Machine-learning estimates, not calculations

Fm-3m Al(110) on P4/nmm CaHI(001)
functional: ML-estimated r²SCAN+rVV10
remark: this method failed a lab check: work of separation
work of separation: 0.2 J/m2